Surrogate-model predictions

film of P6422 TaSi2 (10-11) on R-3m RbHoSe2 (11-20) | surrogate r2SCAN+rVV10 (remark: this method failed a lab check: work of separation) | ideal work of separation 1.13 J/m²